formula & space group & system & functional & remark & result \\
\hline
a-Si$_{0.62}$Mg$_{0.3}$Y$_{0.08}$O$_{1.01}$N$_{0.43}$ & - & - & ML-DFT (r2SCAN) & a learned potential made the glass & static dielectric constant 9 \\
a-Ge$_{85}$Co$_8$B$_7$ & - & - & ML-DFT (r2SCAN) & a learned potential made the glass & density 5.5 g/cm^3 \\
Ga$_4$GeS$_7$ & P2$_1$/m, monoclinic & - & ML-r2SCAN and r2SCAN+rVV10 & - & ε$_∞$ 5.5 \\
Ga$_4$Y & I4/mmm, tetragonal & - & ML-DFT (r2SCAN) & - & shear modulus 18 GPa \\
CuInMg$_2$ & P4/mmm, tetragonal & (215) face & ML-DFT (r2SCAN) & - & γ$_{surf}$ 0.7 J m⁻² \\
Sn in Cu at 400 K & - & - & ML-DFT (r2SCAN) & - & ΔG$_{seg}$ at grain boundaries -0.6 eV \\
Al$_{12}$Cu$_5$La$_2$ & R-3m, rhombohedral & - & ML-DFT (r2SCAN) & - & shear modulus 62 GPa \\
Cd impurity in Ti at T = 650 K & - & - & ML-DFT (r2SCAN) & - & ΔG$_{seg}$ at grain boundaries -0.3 eV \\
AuO$_8$RhSe$_2$ & C2/m, monoclinic & - & ML-DFT (r2SCAN) & - & m$_h$* 3 mₑ \\
O & R-3m & - & ML-r2SCAN+rVV10 & - & m$_h$* 4 mₑ \\
MoO$_6$Si$_2$ & C2/c, monoclinic & (Si_Mo + Mo_Si) defect complex, charge: 0 & ML-r2SCAN+U & - & energy required to interchange two atoms on nearby lattice sites 2.1 eV \\
Ir$_5$Si$_2$Sr$_3$ & P4/mbm, tetragonal & (110) face & ML-RPBE & - & E$_{ads}$(C) from RPBE 1.6 eV \\
SrZnGaRh2 & P-4m2 & (201) surface & ML-RPBE & - & E$_{ads}$(H) from RPBE -0.5 eV \\
Y2HfTiN4 & P2/m & - & ML-DFT (r2SCAN) & - & predicted energy gap 0.0 eV \\
NaSe$_2$Si & C2/m, monoclinic & (20-3) face, from the bulk band edges & ML-r2SCAN+rVV10 & - & IP 5.2 eV \\
Ac$_2$Hf$_5$ & I4/mmm, tetragonal & - & ML-DFT (r2SCAN) & - & shear modulus 32 GPa \\
As$_4$Cu$_4$La$_5$N$_2$O$_4$ & I4/mmm, tetragonal & (001) face & ML-DFT (r2SCAN) & - & work function 4.7 eV \\
Ir$_2$Ni$_2$Pt$_4$Si & Cmmm, orthorhombic & - & ML-DFT (r2SCAN) & - & plasma frequency 4.2 eV \\
BaCaS$_2$Ta$_2$Te$_3$ & P-1, triclinic & - & ML-DFT (r2SCAN) & - & shear modulus 27 GPa \\
CuTa$_2$O$_6$ (copper(II) tantalate) & P-1, triclinic & (01-1) face & ML-DFT (r2SCAN) & - & IP 7.2 eV \\
Co3Nb4 & R-3m & (01-15) surface & ML-DFT (r2SCAN) & - & work function 4.1 eV \\
β-Ga$_2$O$_3$–β-Al$_{0.75}$In$_{0.5}$Ga$_{0.75}$O$_3$ heterointerface on a (001) β-AlIn$_{0.25}$Ga$_{0.75}$O$_3$ substrate & - & - & an ML model of a dielectric-dependent hybrid+SOC & this method failed a lab check & conduction band offset E$_c$(β-Al$_{0.75}$In$_{0.5}$Ga$_{0.75}$O$_3$) − E$_c$(β-Ga$_2$O$_3$) 0.0 eV \\
ZrNi4B & P6/mmm & - & ML-DFT (r2SCAN) & - & predicted energy gap 0.0 eV \\
bilayer VSeH3 & - & - & ML-r2SCAN+rVV10 & this method failed a lab check & energy per unit area required to separate the layers 0.33 J m⁻² \\